In<sub>0.875</sub>Ga<sub>0.125</sub>As<sub>0.4375</sub>P<sub>0.5625</sub>/In<sub>0.25</sub>Al<sub>0.75</sub>P<sub>0.5</sub>Sb<sub>0.5</sub> heterostructure on a (001) InP substrate; ML-HSE06 with spin–orbit coupling (remark: this method failed a lab check); VBO (In<sub>0.875</sub>Ga<sub>0.125</sub>As<sub>0.4375</sub>P<sub>0.5625</sub> − In<sub>0.25</sub>Al<sub>0.75</sub>P<sub>0.5</sub>Sb<sub>0.5</sub>) -0.2 eV
Si/SiGe (Ge fraction 0.03125) heterostructure on a (001) Si<sub>0.0625</sub>Ge<sub>0.9375</sub> substrate; ML-HSE06 with spin–orbit coupling (remark: this method failed a lab check); VBO (Si − Si<sub>0.96875</sub>Ge<sub>0.03125</sub>) 0.0 eV
InGaP (In fraction 0.5)/In<sub>0.8125</sub>Ga<sub>0.1875</sub>As<sub>0.8125</sub>P<sub>0.1875</sub> heterostructure on a (001) InP substrate; ML-HSE06 with spin–orbit coupling (remark: this method failed a lab check); VBO (In<sub>0.5</sub>Ga<sub>0.5</sub>P − In<sub>0.8125</sub>Ga<sub>0.1875</sub>As<sub>0.8125</sub>P<sub>0.1875</sub>) -0.3 eV
Si<sub>0.65625</sub>Ge<sub>0.3125</sub>Sn<sub>0.03125</sub>/SiGe (Ge fraction 0.5) heterostructure on a (001) Si<sub>0.65625</sub>Ge<sub>0.21875</sub>Sn<sub>0.125</sub> substrate; ML-HSE06 with spin–orbit coupling (remark: this method failed a lab check); VBO (Si<sub>0.65625</sub>Ge<sub>0.3125</sub>Sn<sub>0.03125</sub> − Si<sub>0.5</sub>Ge<sub>0.5</sub>) -0.1 eV
Al0.125Ga0.875Sb/InAs0.5625P0.4375 on In0.8125Ga0.1875P(110); ML-HSE06 with spin–orbit coupling (remark: this method failed a lab check); VBO (Al<sub>0.125</sub>Ga<sub>0.875</sub>Sb − InAs<sub>0.5625</sub>P<sub>0.4375</sub>) 0.9 eV
GaAsSb (Sb fraction 0.5)/In<sub>0.4375</sub>Ga<sub>0.5625</sub>As<sub>0.0625</sub>P<sub>0.9375</sub> heterostructure on a (001) InP substrate; ML-HSE06 with spin–orbit coupling (remark: this method failed a lab check); VBO (GaAs<sub>0.5</sub>Sb<sub>0.5</sub> − In<sub>0.4375</sub>Ga<sub>0.5625</sub>As<sub>0.0625</sub>P<sub>0.9375</sub>) 0.6 eV
GaSb/InAlAs (In fraction 0.0625) heterostructure on a (001) InAs substrate; ML-HSE06 with spin–orbit coupling (remark: this method failed a lab check); VBO (GaSb − In<sub>0.0625</sub>Al<sub>0.9375</sub>As) 0.8 eV
InAsP (P fraction 0.8125)/In<sub>0.5</sub>Al<sub>0.375</sub>Ga<sub>0.125</sub>As heterostructure on a (001) In<sub>0.5</sub>Ga<sub>0.5</sub>As substrate; ML-HSE06 with spin–orbit coupling (remark: this method failed a lab check); VBO (InAs<sub>0.1875</sub>P<sub>0.8125</sub> − In<sub>0.5</sub>Al<sub>0.375</sub>Ga<sub>0.125</sub>As) -0.1 eV